ML estimates for possibly hypothetical materials (not first-principles results)

interface between ScRh3 and β-Ga2O3 (001) / ML-r2SCAN with HSE06 band edges (remark: this method failed a lab check) / Schottky barrier to the conduction band 0.07 eV
InAs/Al0.875Ga0.125As0.5625P0.4375 interface on GaSb(001) / ML-HSE06 + SOC (remark: this method failed a lab check) / conduction band discontinuity ΔEc (positive if higher in Al0.875Ga0.125As0.5625P0.4375) 0.64 eV
AlAs0.5625P0.4375/InAs0.25P0.75 on GaAs(001) / ML-HSE06 + SOC (remark: this method failed a lab check) / conduction band discontinuity ΔEc (positive if higher in InAs0.25P0.75) -0.21 eV
CaSnF6 (P-1) / ML-r2SCAN / me* 0.77 m_0
Sr3Ta2O2(PO4)4 (P-1), (001) face, from the bulk band edges / ML-r2SCAN / ionization potential (IP) 7.55 eV
Sr6PtO8 (P42/mnm), at a temperature of 300 K / ML-r2SCAN / κ_lat without phonon-isotope scattering 4.3 W m⁻¹ K⁻¹
BaHg3Hf4O12 (Im-3) / ML-r2SCANh (remark: without LO-TO splitting) / top zone-centre optical mode 742 cm⁻¹
SrGaSi (P-6m2) / ML-r2SCAN / resistivity ρ at 300 K 72 μΩ cm
Lu2Zn6Th2O6S7 (P2) / ML-r2SCAN / me* 0.48 m_0
Sc6Ge2TeS3 (C2/m) / ML-HSE06 / estimated bandgap energy 0.00 eV
β-Al0.5In0.25Ga1.25O3/β-AlGa0.5In0.5O3 interface on β-Al1.5Ga0.5O3(−201) / an ML model of a dielectric-dependent hybrid + SOC (remark: this method failed a lab check) / conduction band discontinuity ΔEc (positive if higher in β-AlIn0.5Ga0.5O3) -0.05 eV
Cu3Al (001) deposited on InN (11-20) / ML-r2SCAN+rVV10 (remark: this method failed a lab check) / work of separation W_sep 2.13 J m-2
amorphous As94Mg6 oxide / ML-r2SCAN (remark: a learned potential made the glass) / formation energy per atom (ΔEf) -1.84 eV atom⁻¹
amorphous Si88Al8Sc4 oxynitride with 9% N / an ML model of a learned potential / dens. 2.36 g/cm³
amorphous Sc0.7Hf0.3O1.41N0.16 on 4H-SiC / ML-r2SCAN with hybrid band edges (remark: a learned potential made the glass; this method failed a lab check) / ΔEc (Sc0.7Hf0.3O1.41N0.16 relative to 4H-SiC) 0.47 eV
amorphous Nb36Mg24Ni23Zr17 oxide / ML-r2SCAN+rVV10 (remark: a learned potential made the glass) / elastic modulus 105 GPa
F-43m CdSe(100) on Fm-3m HfO2(110) / ML-r2SCAN+rVV10 (remark: this method failed a lab check) / work of separation W_sep 0.79 J m-2
Si(SO3)2 (P21/c), (10-1) surface, from the bulk band edges / ML-HSE06 / ionization potential (IP) 9.43 eV
interface between Pt5Ga3 and AlN (000-1) / ML-r2SCAN / interfacial energy 1.58 J m-2
amorphous Si22Sb5S73 / an ML model of a learned potential / dens. 1.95 g/cm³
Sr2Ca2In2N (I41/amd), Ca_In–In_Ca double antisite, charge: 0 / ML-r2SCAN / swap energy ΔE_swap for two nearby atoms 2.34 eV
amorphous Si76Mg19Cr5 oxide / ML-r2SCAN (remark: a learned potential made the glass) / formation energy per atom (ΔEf) -2.87 eV atom⁻¹
Cu3ZnF8 (P1) / ML-r2SCAN / estimated bandgap energy 1.35 eV
1L-MoSi2N4 in contact with Rh (110) / ML-r2SCAN+rVV10 / work of adhesion W_adh for rigid separation 0.82 J m-2